Machine-learning estimates, not calculations

Q: What does ML-predicted r2SCAN+rVV10 give for β-W(110) deposited on Rb<sub>2</sub>Te(110) (remark: this method failed a lab check: work of separation)?
A: The work of separation (WoS) is 1.1 J/m2.

Task: estimate the ML-predicted r2SCAN+rVV10 result for K<sub>3</sub>Sb(0001) deposited on cubic HfO<sub>2</sub>(111).
Answer: work of separation (WoS) 0.5 J/m2

Task: estimate the ML-predicted r2SCAN+rVV10 result for PtSn(10-10) deposited on TlInTe<sub>2</sub>(110) (remark: this method failed a lab check: work of separation).
Answer: work of separation (WoS) 1.1 J/m2

Q: What does ML-predicted r2SCAN+rVV10 give for F-43m GaN(110) on P42/mmc PtS(101)?
A: The work of separation (WoS) is 1.1 J/m2.

Task: estimate the ML-predicted r2SCAN+rVV10 result for TiAl<sub>3</sub>(112) deposited on Ni<sub>2</sub>Si(001).
Answer: work of separation (WoS) 3.5 J/m2

Q: What does ML-predicted r2SCAN+rVV10 give for TiAl(110) deposited on CrO<sub>2</sub>(101)?
A: The work of separation (WoS) is 3.9 J/m2.

Task: estimate the ML-predicted r2SCAN+rVV10 result for HfS<sub>2</sub>(0001) deposited on BiPO<sub>4</sub>(0001).
Answer: work of separation (WoS) 0.2 J/m2

Task: estimate the ML-predicted r2SCAN+rVV10 result for NbGe<sub>2</sub>(10-11) deposited on NaNO<sub>3</sub>(10-14) (remark: this method failed a lab check: work of separation).
Answer: work of separation (WoS) 0.6 J/m2